Surrogate-model predictions

compound & symmetry & case & theory & reaction energy gain for Si_Hf(0) + Si_O(-2) → Si_Hf–Si_O(-2) [eV] \\
\hline
monoclinic HfO2 & P21/c & complex of Si replacing a Hf atom and Si on the O site & surrogate HSE06 & 2.19 \\